Estimates, from a fitted model

# ML-estimated highest optical phonon frequency [cm⁻¹]; ML-estimated formation enthalpy [eV per atom]; ML-estimated Young's modulus [GPa]
Cd0.06Hg0.94: 124 -0.02 21
Mo6N4O2: 664 -0.73 340
La0.4Ce1.6SiS5: 519 -1.94 78
As6Pt5V6: 299 -0.53 150
TaMnO3: 706 -2.67 190
BiO9Te2: 815 -0.96 170
La2Sc0.1Mn0.9NiO6Pb0.1: 664 -2.82 170
BrCl4K: 377 -0.82 11